Task: estimate the ML-r2SCAN+rVV10 result for TiSi2(010) [Cmcm] on top of rhombohedral RbLaO2(10-14), lattice match 2.
Answer: shortest interatomic distance across the interface 1.85 Å

Q: What does ML-r2SCAN+rVV10 give for cubic LiCl(100) on top of B1 KF(100)?
A: The shortest interatomic distance across the interface is 1.90 Å.

Task: estimate the ML-r2SCAN+rVV10 result for P63/mmc PdTe(10-10) on I4/mmm In(101).
Answer: shortest interatomic distance across the interface 2.78 Å

Task: estimate the ML-r2SCAN+rVV10 result for P-4m2 Si3Ge(112) [diamond structure (110)] on I4/mcm Zr2Si(101).
Answer: shortest interatomic distance across the interface 2.37 Å